Within ML-HSE06 with spin–orbit coupling, the GaP₀.₄₃₇₅As₀.₅₆₂₅/ZnTe₀.₃₁₂₅Se₀.₆₈₇₅ heterojunction (substrate: InAs(110)) (remark: this method failed a lab check) is found to have a conduction band offset (ZnSe₀.₆₈₇₅Te₀.₃₁₂₅ relative to GaAs₀.₅₆₂₅P₀.₄₃₇₅) of 0.48 eV. the In₀.₂₅Ga₀.₇₅As₀.₇₅Sb₀.₂₅/GaP₀.₅As₀.₅ heterojunction (substrate: Ge₀.₉₆₈₇₅Sn₀.₀₃₁₂₅(001)) was studied in ML-HSE06 with spin–orbit coupling (remark: this method failed a lab check), where its conduction band offset (GaAs₀.₅P₀.₅ relative to In₀.₂₅Ga₀.₇₅As₀.₇₅Sb₀.₂₅) equals 0.37 eV. Within ML-HSE06 with spin–orbit coupling, the HgO/Zn₀.₈₁₂₅Mg₀.₁₈₇₅O heterojunction (substrate: GaN(0001)) (remark: this method failed a lab check) is found to have a conduction band offset (Mg₀.₁₈₇₅Zn₀.₈₁₂₅O relative to HgO) of 1.21 eV. Within ML-HSE06 with spin–orbit coupling, Mg0.125Cd0.1875Zn0.6875O/Al0.125Ga0.875N on Cd0.1875Zn0.8125O(0001) (remark: this method failed a lab check) is found to have a conduction band offset (Al₀.₁₂₅Ga₀.₈₇₅N relative to Mg₀.₁₂₅Cd₀.₁₈₇₅Zn₀.₆₈₇₅O) of 0.64 eV.